# Properties predicted by machine learning for real and hypothetical materials

the NbS(SH)2 homobilayer was studied in ML-r²SCAN+rVV10 (remark: this method failed a lab check), where its work of adhesion equals 0.320 J m-2.

bilayer Al2Ge2O5(OH)4 was studied in ML-r²SCAN+rVV10 (remark: this method failed a lab check), where its work of adhesion equals 0.402 J m-2.